Estimates for ideal, clean interfaces

compound, functional, remark, W_sep [J/m2]
film of ZrB2(11-20) on YTaO4(001), surrogate r2SCAN+rVV10, this method failed a lab check: work of separation, 1.7
film of fcc Co(110) on YCu5(0001), surrogate r2SCAN+rVV10, -, 3.69
P6/mmm FeSn(10-10) on Pm-3m ZrIr3(100), surrogate r2SCAN+rVV10, -, 3.87
film of NbGe2(0001) on GaF3(0001), surrogate r2SCAN+rVV10, this method failed a lab check: work of separation, 1.58
film of MgB4(100) on Bi4Te3(10-14), surrogate r2SCAN+rVV10, -, 0.67
Pnnm FeP2(101) on Pnma LaBO3(100), surrogate r2SCAN+rVV10, -, 0.97
film of YbSi2(11-20) on PtSi(100), surrogate r2SCAN+rVV10, -, 2.37
film of MnSb(10-11) on In(001), surrogate r2SCAN+rVV10, -, 1.41
RuAl(110) on CaMoO4(001) (scheelite structure), surrogate r2SCAN+rVV10, this method failed a lab check: a work of adhesion's change between two substrates, 1.21
Pm-3m LuMg(100) on Fm-3m CoSi2(110), surrogate r2SCAN+rVV10, -, 3.64
film of La3TaO7(100) on Ba3GeO(010), surrogate r2SCAN+rVV10, -, 1.6
P63/mmc Hf(10-10) on I4/mmm MoSi2(001), surrogate r2SCAN+rVV10, -, 4.32